# Values estimated by a neural network for real and hypothetical materials

Calculations on tetragonal Sr2Pt3Al4Si (P-4m2) with ML-r2SCAN yield a Young modulus of 79 GPa.

With ML-r2SCAN+U, we obtain for tetragonal Ca4Mo2O11 (P42/n) a Young modulus of 115 GPa.